Surrogate-model predictions

Within surrogate r2SCAN+rVV10, a Ta$_4$AlC$_3$(0001)/CaIr$_2$P$_2$(0001) stack (remark: this method failed a lab check: work of separation) is found to have an interfacial work of separation of 3.7 J/m^2. Within surrogate r2SCAN+rVV10, a TaB(010)/Hf$_2$S(10$\bar{1}$0) stack is found to have an interfacial work of separation of 3.7 J/m^2. Within surrogate r2SCAN+rVV10, I41md TaP(001) on Fm-3m SrO(100) (remark: this method failed a lab check: work of separation) is found to have an interfacial work of separation of 1.5 J/m^2. a Pb(111)/ZnGeP$_2$(101) stack was studied in surrogate r2SCAN+rVV10 (remark: this method failed a lab check: work of separation), where its interfacial work of separation equals 1 J/m^2. Fd-3m TiW(110) [bcc (110)] on Cmcm TlI(001) was studied in surrogate r2SCAN+rVV10 (remark: this method failed a lab check: work of separation), where its interfacial work of separation equals 1.4 J/m^2. Within surrogate r2SCAN+rVV10, a Zr$_2$Se(100)/Nb$_3$Sn(110) stack is found to have an interfacial work of separation of 2.7 J/m^2. the PdSi(011)/CoAl(110) interface was studied in surrogate r2SCAN+rVV10 (remark: this method has passed no lab check, and failed one on pairs that react), where its interfacial work of separation equals 3 J/m^2. Within surrogate r2SCAN+rVV10, an InBi(001)/NiB(111) stack is found to have an interfacial work of separation of 0.8 J/m^2. Within surrogate r2SCAN+rVV10, a TiB(001)/cubic GaN(100) stack (remark: this method failed a lab check: work of separation) is found to have an interfacial work of separation of 5.2 J/m^2. Within surrogate r2SCAN+rVV10, a NiSb(0001)/MoC(10$\bar{1}$0) stack is found to have an interfacial work of separation of 3.9 J/m^2. Within surrogate r2SCAN+rVV10, a LiRhO$_2$(0001)/MgB$_9$N(0001) stack is found to have an interfacial work of separation of 0.8 J/m^2. Within surrogate r2SCAN+rVV10, a PdTe$_2$(0001)/BaMg$_2$Sb$_2$(0001) stack (remark: this method failed a lab check: work of separation) is found to have an interfacial work of separation of 0.7 J/m^2. the CaWO$_4$(001)/CuPd(110) interface was studied in surrogate r2SCAN+rVV10 (remark: this method failed a lab check: a work of adhesion's change between two substrates), where its interfacial work of separation equals 0.7 J/m^2. the Mo-terminated MoB$_2$(0001)/Ir(001) interface was studied in surrogate r2SCAN+rVV10 (remark: this method has passed no lab check, and failed one on pairs that react), where its interfacial work of separation equals 6.6 J/m^2. Fm-3m Co2FeSi(110) on Fm-3m RbBr(110) was studied in surrogate r2SCAN+rVV10 (remark: this method failed a lab check: work of separation), where its interfacial work of separation equals 0.5 J/m^2. a ZrSe$_2$(0001)/ε-GaSe(0001) stack was studied in surrogate r2SCAN+rVV10, where its interfacial work of separation equals 0.3 J/m^2. a Ga(001)/ErSb(100) stack was studied in surrogate r2SCAN+rVV10, where its interfacial work of separation equals 1.1 J/m^2. Within surrogate r2SCAN+rVV10, an AgIn$_5$Se$_8$(001)/AlInAs$_2$(001) [zincblende (100)] stack is found to have an interfacial work of separation of 0.9 J/m^2. Within surrogate r2SCAN+rVV10, P63/mmc Mg(10-11) on Fdd2 Y3Ge5(010) is found to have an interfacial work of separation of 1.4 J/m^2. an Y$_2$C(0001)/YAg(110) stack was studied in surrogate r2SCAN+rVV10, where its interfacial work of separation equals 1.8 J/m^2. a SiS$_2$(100)/rhombohedral LaAlO$_3$(0001) stack was studied in surrogate r2SCAN+rVV10, where its interfacial work of separation equals 0.4 J/m^2. Within surrogate r2SCAN+rVV10, Zr(0001) on CaTiO3(001) (orthorhombic perovskite structure) (remark: this method failed a lab check: a work of adhesion's change between two substrates) is found to have an interfacial work of separation of 2.4 J/m^2. Within surrogate r2SCAN+rVV10, a NaLuS$_2$(0001)/NaHoS$_2$(0001) stack is found to have an interfacial work of separation of 1.4 J/m^2. Pm-3m NbIr3(111) on P-3m1 MgCl2(0001) was studied in surrogate r2SCAN+rVV10 (remark: this method failed a lab check: work of separation), where its interfacial work of separation equals 0.4 J/m^2. Im-3m Nb(100) on P63/mmc Zn(10-10) was studied in surrogate r2SCAN+rVV10, where its interfacial work of separation equals 3.1 J/m^2. a TiB$_2$(0001)/TiAl(110) stack was studied in surrogate r2SCAN+rVV10, where its interfacial work of separation equals 5 J/m^2.